So the ML-estimated Poisson ratio of ZrZn₃ is 0.28.